Estimated by a model fitted to DFT

* molybdenum(110) deposited on corundum-type alumina(11−20): ML-estimated r²SCAN+rVV10 (remark: this method failed a lab check: a work of adhesion's change between two substrates) interfacial work of separation 2.11 J m-2
* cubic V3Sn(111)/hexagonal osmium(0001) interface: ML-estimated r²SCAN+rVV10 interfacial work of separation 5.65 J m-2
* Fd-3m LaNi2(111) on R-3m Bi4Te3(10-14): ML-estimated r²SCAN+rVV10 (remark: this method failed a lab check: work of separation) interfacial work of separation 2.09 J m-2
* hexagonal nickel antimonide (10-10)/orthorhombic silver copper sulfide (001) interface: ML-estimated r²SCAN+rVV10 (remark: this method failed a lab check: work of separation) interfacial work of separation 1.34 J m-2
* tungsten(100) (Im-3m)/orthorhombic FeAl3Si2(100) interface: ML-estimated r²SCAN+rVV10 interfacial work of separation 4.72 J m-2
* orthorhombic tantalum(V) nitride (001)/monoclinic ditellurium pentoxide (001) interface: ML-estimated r²SCAN+rVV10 interfacial work of separation 1.29 J m-2
* tetragonal lithium hydroxide (001)/cubic gallium arsenide (100) interface: ML-estimated r²SCAN+rVV10 interfacial work of separation 0.26 J m-2
* cubic lanthanum antimonide (100)/tetragonal barium hydride bromide (001) interface: ML-estimated r²SCAN+rVV10 (remark: this method failed a lab check: work of separation) interfacial work of separation 0.7 J m-2
* hexagonal BaAgSb(0001)/rhombohedral calcium stannate (0001) interface: ML-estimated r²SCAN+rVV10 interfacial work of separation 0.99 J m-2
* cubic niobium(100)/cubic Co2MnGa(110) interface: ML-estimated r²SCAN+rVV10 interfacial work of separation 4.19 J m-2
* P63/mmc Ti3AlC2(0001) on P6422 TaSi2(10-10): ML-estimated r²SCAN+rVV10 interfacial work of separation 3.98 J m-2
* cubic niobium(110)/cubic lithium selenide (111) interface: ML-estimated r²SCAN+rVV10 (remark: this method failed a lab check: work of separation) interfacial work of separation 0.71 J m-2
* tetragonal Hf3Te2(001)/rhombohedral germanium telluride (11-20) interface: ML-estimated r²SCAN+rVV10 (remark: this method failed a lab check: work of separation) interfacial work of separation 0.36 J m-2
* cubic neodymium monoselenide (100)/cubic uranium trioxide (110) interface: ML-estimated r²SCAN+rVV10 (remark: this method failed a lab check: work of separation) interfacial work of separation 1.92 J m-2
* F-43m InAs(110) on I-42d AgInSe2(110): ML-estimated r²SCAN+rVV10 interfacial work of separation 1.1 J m-2
* orthorhombic Ag2BaSnSe4(001)/cubic cesium bromide (110) interface: ML-estimated r²SCAN+rVV10 interfacial work of separation 0.24 J m-2